Sc3VC3O3 in Cmc21, at 300 K
functional: ML-r²SCAN+U
median τ of heat-carrying phonons: 6.3 ps

YAuGa2Al in P21/m
functional: ML-r2SCAN
wavelength of the reflectance dip: 521 nm

TiAsO4 in Cm
functional: ML-r²SCAN+U shifted to the HSE06 gap
long-wavelength birefringence: 0.123

Ba3FeNi12Pb2O22 in P-62m
functional: ML-r2SCAN
magnon band width: 144 meV

ScPd5Si2 in Immm
functional: ML-r2SCAN
lightness in the CIE L*a*b* color space: 79.6

TiNiAl in P-62m
functional: ML-r2SCAN
E_coh per atom: 4.85 eV/atom

Ca2FeO3 in P-3m1
functional: ML-r²SCAN+U and HSE06
infrared intensity IIR of the strongest IR-active phonon: 1696 km/mol

InAs/In0.625Al0.375As on Al0.5Ga0.5As(001)
functional: ML-HSE06 + SOC
predicted energy gap of In0.625Al0.375As: 1.20 eV

Zn3Sn3S8Br6Cl8 in P-1
functional: ML-r²SCAN+rVV10
formation energy E_f calculated with spin–orbit coupling (SOC): -0.80 eV/atom

Sc2MoO6 in P21/c
functional: ML-HSE06
predicted fundamental gap including spin–orbit effects: 3.48 eV

Sr5LaAlTl3CoRh in Pm
functional: ML-r2SCAN
interband contribution to ε2 at 0.5 eV: 47

Cs2SrHgF6 in Fm-3m
functional: ML-r2SCAN
energy offset between the first and second valence bands: 0.000 eV

HBF2 in P212121
functional: ML-HSE06
predicted direct gap Eg^dir: 9.21 eV

Ga5As3Se3 in Cm
functional: ML-r2SCAN
phonon free energy at 200 K: 6.9 meV atom⁻¹

La4RuRh in C2/c
functional: ML-r2SCAN
elastic stiffness C13: 26 GPa

Ta2O5(100) grown on triclinic HfZrO4(001) [baddeleyite (001)]
functional: ML-r²SCAN+rVV10
dipole-induced potential shift at the interface: 0.57 eV

SrCaAgF5 in P4/mmm
functional: ML-r²SCAN shifted to the HSE06 gap
real part of the complex refractive index at 589 nm: 1.54

Ca2Ni3RuAs4 in P-4m2
functional: ML-r2SCAN
elastic stiffness C13: 91 GPa

La2ScGe7 in P4mm
functional: ML-r2SCAN
ratio of absorption cross-section to particle volume for a small sphere suspended in water at wavelengths of 400 to 700 nm: 12.5 μm²/μm³

Sc2TaIr9 in P4/mmm
functional: ML-r2SCAN
ρ0λ product: 8.1 ×10⁻¹⁶ Ω m²

Na2RhF6 in P42/mnm, neutral Na vacancy, Na-rich
functional: ML-r2SCAN
ΔEf without atomic relaxation: 6.0 eV

Pt6SiSb in Fm-3m
functional: ML-r2SCAN
bulk/shear modulus ratio: 5.83

Pu2Tl14Zn12As3Au9 in Pbam
functional: ML-r2SCAN
bulk modulus (K): 59 GPa

Nb2Pd2InBi in I-42d, T = 300 K
functional: ML-r2SCAN
phonon thermal conductivity for a grain size of 100 nm: 4.5 W/m-K

LaZrVO6 in P-3m1
functional: ML-r2SCAN
phonon contribution to the static permittivity: 56

Mo3Al2Ge in P63/mmc
functional: ML-r2SCAN
relative change in magnetic moment per unit volumetric strain, (dM/M)/(dV/V): 5.74

AgGe2Sb2Au in R3
functional: ML-r2SCAN
best-axis ρλ: 32.0 ×10⁻¹⁶ Ω m²

Rb3Na3In2P4 in Pm, Ni on Na's site, in the growth that favours it most
functional: ML-r²SCAN+rVV10 with HSE06 band edges
remark: further charges may be stable
formation energy (charge 0, Fermi level at VBM): 1.44 eV

Sc2GeS4 in Pnma, (1 0 0) slab, from the bulk band edges
functional: ML-HSE06
electron affinity (EA): 3.76 eV

CrSnVO6 in P42nm, T = 300 K
functional: ML-r²SCAN+U
median speed of heat-carrying phonons: 3.90 km/s

hexagonal CdS(11-20) grown on Cs2TeCl6(111)
functional: ML-r²SCAN+rVV10
dipole-induced potential shift at the interface: 1.12 eV

Ti6GaNi2Pd in Pm-3
functional: ML-r2SCAN
ρ0λ product: 23.2 ×10⁻¹⁶ Ω m²